Machine-learning estimates for possibly hypothetical materials

cubic MgAu(100) on top of body-centered cubic Ta(100); ML-r2SCAN+rVV10; shortest interfacial contact distance 2.7 Å
intermetallic MnSnIrPt [Pmmm]; ML-r2SCAN meta-GGA; cohesive energy per atom with spin-orbit coupling (SOC) 4.9 eV per atom
BiGd2AsSeO10 (010) [Cc]; ML-r2SCAN meta-GGA; energy of filled surface states above the top of the valence band 0.28 eV
intermetallic AgGa2 [I41/amd]; ML-r2SCAN meta-GGA; C13 62 GPa
sodium manganese scandium sulfide NaMnSc4S8 [Cm], Vac_S^{0} center, at the S-rich extreme; ML-r2SCAN meta-GGA; change in net magnetic moment 1.9 μB
intermetallic RhPtNi [P3m1]; ML-r2SCAN meta-GGA; spin polarisation at the Fermi level -14 %
lithium lanthanum phosphide Li3LaP2 [P-3m1], Cr_Li center, optimal growth conditions for forming the defect; ML-r2SCAN with HSE06 band edges (remark: further charges may be stable); formation energy at the VBM for charge state +1 0.2 eV
intermetallic SrVAl11 [C2/m]; ML-r2SCAN meta-GGA; vF,rms 4.8 ×10⁵ m/s
hafnium zirconium oxide Hf3ZrO [C2/m]; ML-r2SCAN meta-GGA; R at λ = 550 nm 54 %
VMn2Zr7Te6O3 [P3m1]; ML-r2SCAN+rVV10; C44 48 GPa
Cd2ZnLi6Si3Te12 [I-42m]; ML-r2SCAN+rVV10; Young modulus 33 GPa
SrBaLiKF6 [Cm]; ML-r2SCAN meta-GGA; volume per atom 15 Å³/atom
Pd2NiCoSr2N [P-1]; ML-r2SCAN meta-GGA; cohesive energy 4.1 eV per atom
intermetallic Sr3MgGa [Cmcm]; ML-r2SCAN meta-GGA; C66 17 GPa
intermetallic YAlGaCd [P3m1]; ML-r2SCAN meta-GGA; C33 123 GPa
La2RhIn [P21/m]; ML-r2SCAN meta-GGA; lowest plasmon frequency 11 eV